- Ti7Zr2HfO20 (space group P-4m2), (001) surface: ML-r2SCAN meta-GGA E_vac − E_VBM 7.5 eV
- Sn2PtFeTa2 (space group I-42d): ML-r2SCAN meta-GGA static dielectric constant ε0 32